These calculated values have been blurred a little, so none is exact

Task: estimate the approximate HSE result for F$_{O}$-Ta$_{Sn}$ in tetragonal rutile tin(IV) oxide.
Answer: E$_b$ (neutral defects, positive if bound) -0.39 eV

Task: estimate the approximate HSE result for Ge$_{Y}$-Vac$_{O}$ in cubic yttrium sesquioxide [Ia-3, #206].
Answer: E$_b$ (Ge$_{Y}$′ + Vac$_{O}^{×}$ → (Ge$_{Y}$–Vac$_{O}$)′, positive if bound) 0.7 eV

Q: What does approximate HSE give for Li$_{Ga}$-Li$_{Ga}$ in beta-gallium sesquioxide?
A: The E$_b$ (neutral defects, positive if bound) is 2.16 eV.

Task: estimate the approximate HSE result for N$_{O}$-Y$_{Zr}$ in zirconium(IV) silicate [I4$_1$/amd, #141].
Answer: E$_b$ (neutral defects, positive if bound) 1.46 eV

Task: estimate the approximate HSE result for P$_{Si}$-Vac$_{O}$ in alpha-quartz silicon(IV) oxide.
Answer: E$_b$ (P$_{Si}^{•}$ + Vac$_{O}^{×}$ → (P$_{Si}$–Vac$_{O}$)$^{•}$, positive if bound) 0.69 eV

Q: What does approximate HSE give for C$_{Si}$-Fe$_{i}$ in diamond cubic elemental silicon [Fd-3m, #227]?
A: The E$_b$ (C$_{Si}^{×}$ + Fe$_{i}^{•}$ → (C$_{Si}$–Fe$_{i}$)$^{•}$, positive if bound) is -0.03 eV.

Q: What does approximate HSE give for Ti$_{Al}$-Y$_{Al}$ in α-aluminum(III) oxide?
A: The E$_b$ (Ti$_{Al}^{•}$ + Y$_{Al}^{×}$ → (Ti$_{Al}$–Y$_{Al}$)$^{•}$, positive if bound) is 0.02 eV.

Q: What does approximate HSE give for B on C's site next to O on C's site in 3C-SiC [F-43m]?
A: The E$_b$ (neutral defects, positive if bound) is 2.32 eV.